Estimates for ideal, clean interfaces

surrogate r²SCAN+rVV10 run on cubic YPt3(100)/α-Pt2Si(100) interface finished: W_sep = 3.51 J/m2
surrogate r²SCAN+rVV10 run on orthorhombic CaCl2(110)/tetragonal AuI(001) interface finished: W_sep = 0.19 J/m2